Estimates for ideal, clean interfaces

[ML-estimated r²SCAN+rVV10] monoclinic HfSe3(001)/rhombohedral Sr3P2O8(0001): work of separation (WoS) = 0.27 J m-2